Estimates for ideal, clean interfaces

Formula; Method; Work of separation [J/m²]
P3̄m1 Ag₂F (101̄0)/P6₃/mmc Pt₂Si₃ (0001) interface; ML-r2SCAN+rVV10; 2.1